Calculated results with some random noise added

Compound & Symmetry & Case & Theory & Remark & Result \\
\hline
β-Ga2O3 & C2/m & C on O's site next to Zn on Ga's site & approximate HSE06 hybrid DFT & - & E_b for C_O⁻¹ + Zn_Ga⁻¹ -> (C_O–Zn_Ga)⁻² (> 0 is attractive) -0.83 eV \\
indium phosphide (InP) & - & Cd–P complex (Cd_In–P_In) & approximate HSE06 hybrid DFT & - & E_b for Cd_In⁻¹ + P_In⁰ -> (Cd_In–P_In)⁻¹ (> 0 is attractive) 0.31 eV \\
HfO2 & Pca21 & C on O's site next to C on O's site & approximate HSE06 hybrid DFT & C_O–C_O(+4) may not be converged; a level of C_O–C_O may be missing & E_b for C_O⁺² + C_O⁺² -> (C_O–C_O)⁺⁴ (> 0 is attractive) 4.73 eV \\
diamond cubic Si & Fd-3m & In on Si's site next to interstitial Ni & approximate HSE06 hybrid DFT & - & E_b for neutral pair from neutral constituents (> 0 is attractive) 0.63 eV \\
4H-SiC & - & N–N complex (N_C–Nᵢ) & approximate HSE06 hybrid DFT & N_i can rearrange into a lower defect & E_b for N_C⁺¹ + Nᵢ⁻¹ -> (N_C–Nᵢ)⁰ (> 0 is attractive) 1.32 eV \\
cubic calcium fluoride (CaF₂) & Fm3̄m & vacancy–vacancy complex (V_Ca–V_Ca) & approximate HSE06 hybrid DFT & v_Ca–v_Ca(-4) may not be converged & E_b for Fermi level at the conduction band minimum (> 0 is attractive) -2.23 eV \\
corundum Al₂O₃ & - & C–vacancy pair moving on the O sublattice, net charge 0 & approximate HSE06 hybrid DFT & - & 3D migration barrier 2.88 eV \\
HfZrO4 & Pc & Mg on Hf's site next to W on Hf's site, an ordered alloy & approximate HSE06 hybrid DFT & some electrons of Mg_Hf–W_Hf(-5) may be the host's own; Mg_Hf–W_Hf(-5) may not be converged; some electrons of W_Hf(-3) may be the host's own & E_b for Mg_Hf⁻² + W_Hf⁻³ -> (Mg_Hf–W_Hf)⁻⁵ (> 0 is attractive) -0.57 eV \\